Estimated by a model fitted to DFT

At the ML-r²SCAN+rVV10 level, a film of trigonal CaZn2P2(0001) on rhombohedral Bi2Te3(0001) shows an interfacial work of separation of 0.4 J m-2.
According to ML-r²SCAN+rVV10, a film of cubic TiW(100) [bcc (100)] on orthorhombic YGe(111) has an interfacial work of separation of 2.8 J m-2.
According to ML-r²SCAN+rVV10, a film of hexagonal Ti(0001) on tetragonal KAlF4(001) (remark: this method failed a lab check: work of separation) has an interfacial work of separation of 0.1 J m-2.
At the ML-r²SCAN+rVV10 level, a film of A15 W(100) on tetragonal ZrSiSe(001) shows an interfacial work of separation of 2.2 J m-2.
At the ML-r²SCAN+rVV10 level, a film of body-centered cubic Mo(110) on rhombohedral NaHoS2(10-14) (remark: this method failed a lab check: work of separation) shows an interfacial work of separation of 1.6 J m-2.
According to ML-r²SCAN+rVV10, a film of trigonal TiSe2(0001) on B2 PrHg(111) has an interfacial work of separation of 1.6 J m-2.
According to ML-r²SCAN+rVV10, a film of tetragonal WSi2(001) on orthorhombic Ti9Se2(100) has an interfacial work of separation of 4.4 J m-2.
According to ML-r²SCAN+rVV10, a film of cubic LaPb3(100) on orthorhombic Nb2C(100) has an interfacial work of separation of 2.4 J m-2.
According to ML-r²SCAN+rVV10, Fm-3m YB12(110) on P2/c InNbO4(110) (remark: this method failed a lab check: work of separation) has an interfacial work of separation of 2.4 J m-2.
At the ML-r²SCAN+rVV10 level, a film of cubic Mo3Ga(100) on orthorhombic Ru4Si3(001) shows an interfacial work of separation of 4.6 J m-2.
At the ML-r²SCAN+rVV10 level, a film of β-Co(110) on fcc Cu(111) shows an interfacial work of separation of 3.3 J m-2.
At the ML-r²SCAN+rVV10 level, a film of B2 LiTl(110) on γ-Sr2GeSe4(010) (remark: this method failed a lab check: work of separation) shows an interfacial work of separation of 0.7 J m-2.
At the ML-r²SCAN+rVV10 level, a film of monoclinic ScTaO4(010) on orthorhombic Na2PtO2(011) shows an interfacial work of separation of 1.2 J m-2.
At the ML-r²SCAN+rVV10 level, a film of cubic Laves phase LuIr2(110) on rhombohedral SbI3(01-12) (remark: this method failed a lab check: work of separation) shows an interfacial work of separation of 2.1 J m-2.
At the ML-r²SCAN+rVV10 level, I41md NbAs(101) on R-3m KErTe2(11-20) (remark: this method failed a lab check: work of separation) shows an interfacial work of separation of 1.2 J m-2.
At the ML-r²SCAN+rVV10 level, a film of cubic LaRh2(111) on L21 Co2FeSi(100) shows an interfacial work of separation of 4 J m-2.
According to ML-r²SCAN+rVV10, I4/mmm Sr3Ti2O7(001) on P4/nmm LaCuOSe(102) has an interfacial work of separation of 1 J m-2.
According to ML-r²SCAN+rVV10, Im-3m W(110) on P42/nmc Nb4O5(101) has an interfacial work of separation of 3.2 J m-2.
At the ML-r²SCAN+rVV10 level, a film of CsCl-type HoMg(110) on cubic ZrO2(110) (remark: this method failed a lab check: work of separation) shows an interfacial work of separation of 2.3 J m-2.
According to ML-r²SCAN+rVV10, a film of cubic GaP(111)A on trigonal Mg3Sb2(0001) has an interfacial work of separation of 1.2 J m-2.
According to ML-r²SCAN+rVV10, a film of cubic YbHg(100) on cubic C(100) (remark: this method failed a lab check: work of separation) has an interfacial work of separation of 3.4 J m-2.
At the ML-r²SCAN+rVV10 level, a film of cubic BN(111)A on trigonal SrSb2O6(11-20) shows an interfacial work of separation of 2.7 J m-2.
At the ML-r²SCAN+rVV10 level, a film of tetragonal RbAlF4(001) on ferroelectric orthorhombic HfO2(110) shows an interfacial work of separation of 0.3 J m-2.
At the ML-r²SCAN+rVV10 level, F-43m BeS(110) on P63/mmc BaNiO3(10-10) shows an interfacial work of separation of 0.5 J m-2.
At the ML-r²SCAN+rVV10 level, Fm-3m ThGe(100) on Fm-3m SrTe(100) (remark: this method failed a lab check: work of separation) shows an interfacial work of separation of 0.6 J m-2.
According to ML-r²SCAN+rVV10, a film of hexagonal Na3P(10-10) on hexagonal CdSe(0001)A has an interfacial work of separation of 0.7 J m-2.
According to ML-r²SCAN+rVV10, a film of tetragonal Y2BiO2(001) on cubic Ar(100) (remark: this method failed a lab check: work of separation) has an interfacial work of separation of 0.2 J m-2.
At the ML-r²SCAN+rVV10 level, a film of CsCl-type ErMg(111) on orthorhombic YFeO3(110) (remark: this method failed a lab check: work of separation) shows an interfacial work of separation of 3.3 J m-2.
At the ML-r²SCAN+rVV10 level, a film of NaCl-type NdTe(100) on cubic Ar(111) (remark: this method failed a lab check: work of separation) shows an interfacial work of separation of 0.1 J m-2.
According to ML-r²SCAN+rVV10, a film of hexagonal MnAs(10-10) on NaCl-type PaAs(100) has an interfacial work of separation of 1.5 J m-2.
At the ML-r²SCAN+rVV10 level, a film of face-centered cubic Rh(100) on cubic SrHg(100) shows an interfacial work of separation of 3 J m-2.
At the ML-r²SCAN+rVV10 level, a film of cubic HoTl(111) on cubic LiBr(100) (remark: this method failed a lab check: work of separation) shows an interfacial work of separation of 0.5 J m-2.